Machine-learning estimates, not calculations

We ran ML-predicted r2SCAN+rVV10 on orthorhombic GeAsSe(001) on orthorhombic Sr3SiO(010) and found that its work of separation (WoS) is 0.8 J m⁻².
We ran ML-predicted r2SCAN+rVV10 on Cmc21 MoP2(111) on Pm-3m TiIr3(100) and found that its work of separation (WoS) is 4.2 J m⁻².
When cubic KMgF3(100) on trigonal MgBr2(0001) is calculated with ML-predicted r2SCAN+rVV10, the work of separation (WoS) is 0.2 J m⁻².
We ran ML-predicted r2SCAN+rVV10 on Fm-3m MgO(100) on I-42m Cu2CdSiTe4(001) and found that its work of separation (WoS) is 0.5 J m⁻².
When orthorhombic CuTe(001) on cubic Ti2C(110) is calculated with ML-predicted r2SCAN+rVV10, the work of separation (WoS) is 2.4 J m⁻².
We ran ML-predicted r2SCAN+rVV10 on Pnma SrIn2O4(001) on P-6m2 GaSe(0001) and found that its work of separation (WoS) is 0.4 J m⁻².
When orthorhombic CrB(111) on cubic LiI(110) is calculated with ML-predicted r2SCAN+rVV10 (remark: this method failed a lab check: work of separation), the work of separation (WoS) is 0.5 J m⁻².
We ran ML-predicted r2SCAN+rVV10 on P63/mmc PdTe(10-10) on Cmcm ZrGe2(021) and found that its work of separation (WoS) is 1.2 J m⁻².
We ran ML-predicted r2SCAN+rVV10 on Fd-3m SrPd2(100) on P63/mmc ScAl3C3(0001) (remark: this method failed a lab check: work of separation) and found that its work of separation (WoS) is 2.7 J m⁻².
We ran ML-predicted r2SCAN+rVV10 on TaN(10-10) [P-6m2] on monoclinic CuAl(001) and found that its work of separation (WoS) is 2.6 J m⁻².
We ran ML-predicted r2SCAN+rVV10 on trigonal Ti6O(10-10) on cubic YbIn(100) and found that its work of separation (WoS) is 3.2 J m⁻².
When orthorhombic ZrSi(001) on orthorhombic BaBr2(100) is calculated with ML-predicted r2SCAN+rVV10 (remark: this method failed a lab check: work of separation), the work of separation (WoS) is 0.8 J m⁻².
When Mo(110) on V2C(110) (ζ-Fe2N structure) is calculated with ML-predicted r2SCAN+rVV10 (remark: this method has passed no lab check, and failed one on pairs that react), the interfacial cleavage energy is 4.7 J m⁻².
When orthorhombic PtGe2(010) on monoclinic As2Te3(100) is calculated with ML-predicted r2SCAN+rVV10 (remark: this method failed a lab check: work of separation), the work of separation (WoS) is 0.5 J m⁻².
When cubic AgSbF6(110) on trigonal SiO2(10-11) is calculated with ML-predicted r2SCAN+rVV10, the work of separation (WoS) is 2 J m⁻².
When I-42m Ag2ZnSnS4(001) on I4/mmm Na2HgO2(001) is calculated with ML-predicted r2SCAN+rVV10, the work of separation (WoS) is 0.5 J m⁻².
When Fe(110) on TiO2-ended SrTiO3(001) (cubic perovskite structure) is calculated with ML-predicted r2SCAN+rVV10 (remark: this method failed a lab check: a work of adhesion's change between two substrates), the interfacial cleavage energy is 1.9 J m⁻².
When P42/mnm MoO2(101) on P-3m1 Ba5Ta4O15(0001) is calculated with ML-predicted r2SCAN+rVV10 (remark: this method failed a lab check: work of separation), the work of separation (WoS) is 0.7 J m⁻².
We ran ML-predicted r2SCAN+rVV10 on P63/mcm Y5Si3(0001) on P-3m1 Ag2BaS2(0001) (remark: this method failed a lab check: work of separation) and found that its work of separation (WoS) is 2.5 J m⁻².
When cubic CaO(100) on rhombohedral SrZrN2(10-14) is calculated with ML-predicted r2SCAN+rVV10, the work of separation (WoS) is 1.8 J m⁻².
We ran ML-predicted r2SCAN+rVV10 on orthorhombic BiF3(101) on monoclinic GdTaO4(010) and found that its work of separation (WoS) is 1 J m⁻².
We ran ML-predicted r2SCAN+rVV10 on cubic ScSb(100) on orthorhombic BiInO3(110) (remark: this method failed a lab check: work of separation) and found that its work of separation (WoS) is 1 J m⁻².
We ran ML-predicted r2SCAN+rVV10 on cubic ZrRu(110) on cubic Pt(111) and found that its work of separation (WoS) is 5 J m⁻².
We ran ML-predicted r2SCAN+rVV10 on cubic Cu(100) on cubic PbTiO3(100) (remark: this method failed a lab check: work of separation) and found that its work of separation (WoS) is 1.4 J m⁻².
We ran ML-predicted r2SCAN+rVV10 on hexagonal WSe2(0001) on rhombohedral BaGeF6(01-12) and found that its work of separation (WoS) is 0.2 J m⁻².
When tetragonal RuO2(100) on hexagonal Re(10-10) is calculated with ML-predicted r2SCAN+rVV10, the work of separation (WoS) is 4 J m⁻².
We ran ML-predicted r2SCAN+rVV10 on monoclinic LuTaO4(010) on tetragonal CaGeN2(110) and found that its work of separation (WoS) is 1.5 J m⁻².
We ran ML-predicted r2SCAN+rVV10 on cubic Mo(110) on orthorhombic Ge2ON2(100) (remark: this method failed a lab check: work of separation) and found that its work of separation (WoS) is 3.4 J m⁻².
We ran ML-predicted r2SCAN+rVV10 on trigonal HfS2(0001) on cubic PbTe(100) and found that its work of separation (WoS) is 0.3 J m⁻².
When InSe(0001) [P-6m2] on orthorhombic BaCu2S2(100) is calculated with ML-predicted r2SCAN+rVV10, the work of separation (WoS) is 0.5 J m⁻².
When cubic RuAl(110) on cubic Rh(100) is calculated with ML-predicted r2SCAN+rVV10, the work of separation (WoS) is 4.8 J m⁻².
We ran ML-predicted r2SCAN+rVV10 on Pbam Pb3O4(110) on Fm-3m BaF2(110) and found that its work of separation (WoS) is 0.4 J m⁻².